ML estimates for known or invented materials

| formula | symmetry | case | method | γ_surf [J/m^2] |
|---|---|---|---|---|
| trigonal CuBi3(01-11) surface | P-3 | - | ML-r2SCAN+rVV10 | 0.42 |
| orthorhombic YAlTe3(111) surface | Pnma | - | ML-r2SCAN+rVV10 | 0.47 |
| orthorhombic Zr8C(001) surface | Pnnm | - | ML-DFT (r2SCAN) | 1.81 |
| monoclinic RbAgAuTaTe4(120) surface | P2/c | - | ML-r2SCAN+rVV10 | 0.26 |
| tetragonal ZnBe4S5(103) surface | I-4 | - | ML-r2SCAN+rVV10 | 0.91 |
| Ba8Zr9N18 | P-31m | (0001) surface | ML-DFT (r2SCAN) | 0.53 |
| tetragonal LaZn4Sn2(001) surface | I4/mcm | - | ML-DFT (r2SCAN) | 0.66 |
| SrLaBi | I4/mmm | (101) surface | ML-DFT (r2SCAN) | 0.69 |
| hexagonal Ti2AlB(21-30) surface | P6_3/mmc | - | ML-r2SCAN+rVV10 | 2.40 |
| Sr3CaLaAg7Se8S | Pnma | (213) surface | ML-DFT (r2SCAN) | 0.53 |
| monoclinic Sb2SiS6(10-1) surface | P2_1/m | - | ML-r2SCAN+rVV10 | 0.18 |
| KSnF3 | P21/m | (201) surface | ML-r2SCAN+rVV10 | 0.27 |